Surrogate-model predictions

cubic boron arsenide (space group F-43m), nearest-neighbor H(i)–W(B) pair by ML-estimated HSE06 (remark: shallow levels aren't counted) → transition level above valence band (+1/0) 1.06 eV
2H-tungsten diselenide, nearest-neighbor Na(i)–Hf(W) pair by surrogate HSE06 (remark: shallow levels aren't counted) → transition level above valence band (0/-1) 0.21 eV
monoclinic zirconium dioxide, nearest-neighbor V(O)–Zn(Zr) pair by ML-estimated HSE06 (remark: shallow levels aren't counted) → transition level above valence band (+2/0) 0.89 eV
silicon-I, nearest-neighbor Au(Si)–Au(Si) pair by ML-predicted HSE06 (remark: shallow levels aren't counted) → transition level above valence band (0/-1) 0.67 eV
cubic diamond (carbon), nearest-neighbor O(C)–Cl(C) pair by ML-HSE06 (remark: shallow levels aren't counted) → transition level above valence band (+3/+2) 0.3 eV
h-boron nitride, nearest-neighbor Na(i)–Si(B) pair by ML-estimated HSE06 (remark: shallow levels aren't counted) → transition level above valence band (+2/+1) 2.26 eV
hexagonal gallium nitride, nearest-neighbor Y(Ga)–As(N) pair by surrogate HSE06 (remark: shallow levels aren't counted) → transition level above valence band (+1/0) 0.62 eV
4H-silicon carbide, nearest-neighbor V(Si)–Si(C) pair by ML-predicted HSE06 (remark: shallow levels aren't counted) → transition level above valence band (0/-1) 1.48 eV
wurtzite ZnO (space group P63mc), Al on Zn's site next to N on O's site by ML-HSE06 (remark: shallow levels aren't counted) → transition level above valence band (+1/0) 0.57 eV
beta-gallium(III) oxide (space group C2/m), nearest-neighbor Y(Ga)–C(O) pair by surrogate HSE06 (remark: shallow levels aren't counted) → transition level above valence band (+3/+2) 2.27 eV
hexagonal germania, nearest-neighbor In(Ge)–Be(Ge) pair by ML-HSE06 (remark: shallow levels aren't counted) → transition level above valence band (-1/-2) 3.32 eV
CaF2 (space group Fm-3m), S on F's site next to a vacancy of Ca by ML-predicted HSE06 (remark: shallow levels aren't counted) → transition level above valence band (-1/-2) 5.15 eV
cubic yttria, nearest-neighbor Cu(i)–La(Y) pair by surrogate HSE06 (remark: shallow levels aren't counted) → transition level above valence band (+1/-1) 4.76 eV
sapphire (aluminum oxide), nearest-neighbor F(i)–Ca(Al) pair by ML-estimated HSE06 (remark: shallow levels aren't counted) → transition level above valence band (0/-1) 1.49 eV
wurtzite beryllium oxide (space group P6_3mc), nearest-neighbor Mg(Be)–I(O) pair by surrogate HSE06 (remark: shallow levels aren't counted) → transition level above valence band (-1/-3) 9.25 eV
baddeleyite-type hafnia, nearest-neighbor Cd(Hf)–C(O) pair by ML-predicted HSE06 (remark: shallow levels aren't counted) → transition level above valence band (0/-1) 3.49 eV